Estimates, from a fitted model

Columns: ML-estimated elastic constant C11 [gigapascals]; ML-estimated bulk modulus [GPa]; ML-estimated shear modulus [gigapascals]; ML-estimated melting point [kelvin]
Ca2 Fe3 = 90 55 27.4 1138
TaVMo = 340 232 68 2438
S0.96O0.04 (No. 152) = 14 9.4 6.3 342
Ga0.56Al0.24Co6.32W0.88 (No. 221) = 270 209 93 1496
Nb0.15Ti0.85 = 160 107 40.3 1671
TmAlAg2 = 120 92 28.0 1336
Cl6 Li2 Pd1 = 36 22.7 10.4 574
Gd1 Nb3 = 160 114 30.4 1788
C1 Mo1 = 618 351 238 2913
Al5 Ti4 V1 = 190 114 73 1741
Ag1 Bi3 Br9 Cs5 I6 = 28 15.3 7.3 839
C3N = 180 40.2 34.5 1065
Ag1 Br6 In1 Rb2 = 42 24.4 9.4 780
Br3 Cl8 Sc1 Se2 = 17 10.4 5.9 433
NbTiMn = 230 169 58 1714
Gd2 Mg4 Nb3 Ta3 Ti3 = 140 93 41.5 1438